Machine-learning estimates, not calculations

MgV2O6(001) [C2/m] on PbBr2(101) [Pnma] by surrogate r²SCAN+rVV10 => work per unit area to separate the interface into two free surfaces 0.25 J/m^2
Ir(001) in contact with ScB2(10−11) by surrogate r²SCAN+rVV10 (remark: this method has passed no lab check, and failed one on pairs that react) => reversible work per unit area to separate the interface into two free surfaces 4.74 J/m^2
Zr5Al3C(0001) [P6_3/mcm] on Xe(111) [Fm-3m] by surrogate r²SCAN+rVV10 (remark: this method failed a lab check: work of separation) => work per unit area to separate the interface into two free surfaces 0.27 J/m^2
Im-3m V(100) on Fm-3m Pt(110) by surrogate r²SCAN+rVV10 => work per unit area to separate the interface into two free surfaces 6.07 J/m^2
Ccce AuSn4(110) on P63/m Nb3Se4(10-10) by surrogate r²SCAN+rVV10 => work per unit area to separate the interface into two free surfaces 1.16 J/m^2
P63/mmc V2GaC(0001) on R-3m RbLuS2(0001) by surrogate r²SCAN+rVV10 (remark: this method failed a lab check: work of separation) => work per unit area to separate the interface into two free surfaces 0.37 J/m^2
Fd-3m YIr2(111) on Fm-3m SrF2(111) by surrogate r²SCAN+rVV10 (remark: this method failed a lab check: work of separation) => work per unit area to separate the interface into two free surfaces 0.83 J/m^2
P4/mbm Mo3B2(110) on P4/nmm TaMoN(001) by surrogate r²SCAN+rVV10 => work per unit area to separate the interface into two free surfaces 3.17 J/m^2
P63/mmc PdTe(10-10) on R3m InSe(0001) by surrogate r²SCAN+rVV10 (remark: this method failed a lab check: work of separation) => work per unit area to separate the interface into two free surfaces 0.23 J/m^2
Au(001) on MoB(110) (α-MoB structure) by surrogate r²SCAN+rVV10 (remark: this method has passed no lab check, and failed one on pairs that react) => reversible work per unit area to separate the interface into two free surfaces 2.65 J/m^2
Ni3N(11-21) [P6_322] on LaS(100) [Fm-3m] by surrogate r²SCAN+rVV10 => work per unit area to separate the interface into two free surfaces 2.29 J/m^2
Ca(111) in contact with Y-terminated YB2(0001) by surrogate r²SCAN+rVV10 (remark: this method has passed no lab check, and failed one on pairs that react) => reversible work per unit area to separate the interface into two free surfaces 1.34 J/m^2
P63/mcm Y5Si3(10-10) on Fm-3m ZrO2(110) by surrogate r²SCAN+rVV10 (remark: this method failed a lab check: work of separation) => work per unit area to separate the interface into two free surfaces 2.79 J/m^2
Ni(111) in contact with Ta2C(01−11) by surrogate r²SCAN+rVV10 (remark: this method has passed no lab check, and failed one on pairs that react) => reversible work per unit area to separate the interface into two free surfaces 4.27 J/m^2
P63/mcm Y5Si3(0001) on P-3m1 Pr2O2Se(0001) by surrogate r²SCAN+rVV10 (remark: this method failed a lab check: work of separation) => work per unit area to separate the interface into two free surfaces 1.58 J/m^2
RuAl(110) in contact with CeO2(110) by surrogate r²SCAN+rVV10 (remark: this method failed a lab check: a work of adhesion's change between two substrates) => reversible work per unit area to separate the interface into two free surfaces 2 J/m^2
Pm-3m LiTl(100) on Pm-3m TlCl(100) by surrogate r²SCAN+rVV10 (remark: this method failed a lab check: work of separation) => work per unit area to separate the interface into two free surfaces 0.48 J/m^2
Pm-3m ScPd3(100) on Fm-3m CaF2(111) by surrogate r²SCAN+rVV10 (remark: this method failed a lab check: work of separation) => work per unit area to separate the interface into two free surfaces 0.75 J/m^2
IrO2(101) [P4_2/mnm] on HfRu(100) [Pm-3m] by surrogate r²SCAN+rVV10 => work per unit area to separate the interface into two free surfaces 6.1 J/m^2
ScS(100) [Fm-3m] on Er2O2Se(01-11) [P-3m1] by surrogate r²SCAN+rVV10 (remark: this method failed a lab check: work of separation) => work per unit area to separate the interface into two free surfaces 1.32 J/m^2
Fd-3m HfMo2(100) on C2/m Ni3Sn4(20-1) by surrogate r²SCAN+rVV10 => work per unit area to separate the interface into two free surfaces 3.8 J/m^2
Al(001) in contact with OsB2(110) by surrogate r²SCAN+rVV10 (remark: this method has passed no lab check, and failed one on pairs that react) => reversible work per unit area to separate the interface into two free surfaces 2.81 J/m^2
RuB2(001) [Pmmn] on Co2MnSn(100) [Fm-3m] by surrogate r²SCAN+rVV10 => work per unit area to separate the interface into two free surfaces 4.71 J/m^2
Au(110) [Fm-3m] on Cu2HgSiS4(010) [Pmn2_1] by surrogate r²SCAN+rVV10 (remark: this method failed a lab check: work of separation) => work per unit area to separate the interface into two free surfaces 0.92 J/m^2